Surrogate-model predictions for real and hypothetical materials (not calculations):

* orthorhombic BaV₂O₆ (#62): ML-r²SCAN single-crystal elastic constant C33 107 GPa
* AgIn4ZrS8 (R3m): ML-r²SCAN (remark: probably metallic, and in good metals electrons carry most of the heat) minimum lattice thermal conductivity 0.58 W/(m·K)